# Properties predicted by machine learning for real and hypothetical materials (not calculations)

| Compound | Space group | Method | G-modulus [GPa] |
|---|---|---|---|
| ZnAu2(SO4)4 | C2/m | ML-r2SCAN | 19.1 |